| Compound | Symmetry | Case | Functional | Remark | Result |
|---|---|---|---|---|---|
| CeOTe | P4/nmm | - | ML-r²SCAN | - | mean electron mass 12 electron masses |
| 1L-SnSe2/TaS2 interface | - | - | ML-r2SCAN+rVV10 | - | unrelaxed work of separation 0.3 J/m² |
| Rb3ScSe3 (10-11) | R3m, #160 | - | ML-r²SCAN | - | surface energy 0.2 J/m² |
| Ba3Au9Sn2 | Immm, #71 | - | ML-r²SCAN | - | plasma frequency 3.5 eV |
| CaIr (100) | C2/m, #12 | - | ML-r²SCAN | - | work function 2.6 eV |
| KCsS | Pnma | - | ML-r²SCAN | - | estimated band gap 3.0 eV |
| CeNiGe | P6_3/mmc, #194 | - | ML-r²SCAN | - | energy of formation -0.7 eV per atom |
| Zn3RhSn | Cmcm, #63 | neutral Zn vacancy, in the zinc-rich limit | ML-PBEsol | - | defect formation energy 0.6 eV |
| Ga(OH)2Br | P2_1, #4 | - | ML-HSE06+D3 | - | estimated band gap 4.7 eV |
| 1L-Bi2Se3/Ru (10-11) interface | - | - | ML-r2SCAN+rVV10 | - | unrelaxed work of separation 4.1 J/m² |
| ReO3/H-terminated diamond (111) interface | - | - | ML-r2SCAN with HSE06 band edges | this method failed a lab check | electron barrier 4.8 eV |
| GaAs1−xPx (x = 0.25)–In0.125Ga0.875As0.875Sb0.125 heterointerface grown on GaAs(001) | - | - | ML-HSE06 + SOC | this method failed a lab check | electron barrier from the first layer into the second -0.3 eV |
| InRh4 | Pnma | Rh and In on each other's sites, charge: 0 | ML-r²SCAN | - | energy to exchange two nearby atoms 0.6 eV |
| CuAu (101) on TiO2-terminated BaTiO3 (001) | - | - | ML-r2SCAN+rVV10 | this method failed a lab check | work of separation 1.1 J/m² |
| Hf2Sb8Te7Se2 | P-31m, #162 | (Hf_Te + Te_Hf) defect complex, charge: 0 | ML-r2SCAN+rVV10 | - | energy to exchange two nearby atoms 3.4 eV |
| ErSb (100)/BaSnO3 (100) interface | - | - | ML-r2SCAN+rVV10 with HSE06 band edges | this method failed a lab check; 4f levels left out | electron barrier -0.6 eV |
| Cd3SeS2 | Fdd2, #43 | Sn on the S site, Δμ at the growth limit of lowest defect ΔH_f | ML-r2SCAN+rVV10 with HSE06 band edges | further charges may be stable | formation energy with Fermi level in mid gap 2.1 eV |
| SrCaMg2AgF10 | R-3c, #167 | - | ML-r²SCAN | - | mean electron mass 8 electron masses |
| TiAl (110)/HfSe2 (0001) interface | - | - | ML-r2SCAN+rVV10 with HSE06 band edges | this method failed a lab check | electron barrier 0.1 eV |
| TiAl (110)/GaAs (110) interface, lattice match 2 | - | - | ML-r2SCAN+rVV10 with HSE06 band edges | this method failed a lab check | electron barrier 0.6 eV |
| Tb9Sn2Hg2As3S8 | Pccm, #49 | - | ML-r²SCAN | - | bulk modulus 73 GPa |
| amorphous Ga0.42Al0.34Mg0.24O1.38 | - | - | ML-r²SCAN | a learned potential made the glass | estimated gap with tail states 3.4 eV |
| amorphous Ge0.66As0.17S0.17 | - | - | ML-r2SCAN+D3 | a learned potential made the glass | formation energy 0.0 eV/atom |
| NaNpSe2 | R-3m, #166 | - | ML-HSE06 | - | estimated band gap 1.3 eV |